According to ML-r2SCAN+rVV10, Na2LiI3 [Immm] has a mh* of 1.42 m_e.

According to ML-r2SCAN, ordered KMg0.5Hg0.5F3 [Fm-3m] has a mh* of 2.67 m_e.

At the ML-r2SCAN+rVV10 level, S11H8O4 [P-1] shows a mh* of 6.2 m_e.

According to ML-r2SCAN, DyInTeO6 [P-31c] has a mh* of 5.7 m_e.

At the ML-r2SCAN+rVV10 level, ordered Cs1.5K0.5CuP [Pm] shows a mh* of 1.85 m_e.

According to ML-r2SCAN, averaged at 300 K, over all directions, Na2Cd3Br8 [C2/m] has an average hole effective mass of 2.90 m_e.

At the ML-r2SCAN+U level, Lu3Ni5O12 [P2_1] shows a mh* of 7.6 m_e.

According to ML-r2SCAN+rVV10, Cs3Br2Cl [P-3m1] has a mh* of 5.2 m_e.

According to ML-r2SCAN+rVV10, InPO4 [Cmcm] has a mh* of 1.82 m_e.

At the ML-r2SCAN level, NaCdO3 [Pn-3] shows a mh* of 3.7 m_e.

At the ML-r2SCAN level, Ac2MgZrO6 [R-3] shows a mh* of 1.89 m_e.

At the ML-r2SCAN level, Ag3NO3Se [R3c] shows a mh* of 2.02 m_e.

At the ML-HSE06 with spin-orbit coupling where it matters, averaged at 300 K, over all directions level, ZnBeS2 [Pmn2_1] shows a ⟨mh*⟩ (HSE06) of 0.67 m_e.

According to ML-r2SCAN+rVV10, C16H21NO2 [P2_1] has a mh* of 11.6 m_e.

According to ML-r2SCAN+rVV10, B10H9NO5Se [P-1] has a mh* of 6.9 m_e.

According to ML-r2SCAN, KH3P2O7·H2O [P-1] has a mh* of 20.9 m_e.